Compound	Space group	Functional	Remark	Result
lead zirconate (001) covered by nickel(100)	-	ML-r²SCAN+rVV10 with HSE06 band edges	this method failed a lab check	barrier height ΦBn 1.03 eV
Ta5V4Ru2	No. 65	ML-r2SCAN	-	modulus of rigidity 85 GPa
amorphous La0.68Nb0.2Si0.12O1.76	-	ML-r²SCAN+rVV10	a learned potential made the glass	E 79 GPa
stack of two LuOBr monolayers	-	ML-r²SCAN+rVV10	this method failed a lab check	work of separation 0.272 J/m²